# Predictions of a model fitted to DFT for possibly hypothetical materials

Q: What does ML-HSE06+SOC give for Al0.25Ga0.75As0.3125P0.6875/Al0.3125Ga0.6875P on In0.25Ga0.75P(001) (remark: this method failed a lab check)?
A: The barrier height for electrons going from Al₀.₂₅Ga₀.₇₅As₀.₃₁₂₅P₀.₆₈₇₅ to Al₀.₃₁₂₅Ga₀.₆₈₇₅P is -0.2 eV.